# Properties predicted by machine learning for known or invented materials (not calculations)

Calculations on a neutral Si vacancy in Ta5Si3 in I4/mcm (Si-rich) with ML-r2SCAN meta-GGA yield a formation energy of 2.95 eV.
Calculations on amorphous Cu78Al12B10 with ML-r2SCAN meta-GGA (remark: a learned potential made the glass) yield a formation energy per atom of 0.02 eV/atom.